| Compound | Symmetry | Case | Functional | Surface energy [J/m²] |
|---|---|---|---|---|
| AuNi6Ge | P4/mmm | (100) surface | ML-r2SCAN | 1.8 |
| orthorhombic Sr3Fe2O5 | Cmmm, No. 65 | (100) slab | ML-r2SCAN | 0.8 |
| triclinic CsRbLiBiO3 | P-1, No. 2 | (001) slab | ML-r2SCAN | 0.2 |
| monoclinic FeNi16As13 | P2/m, No. 10 | (100) slab | ML-r2SCAN | 1.0 |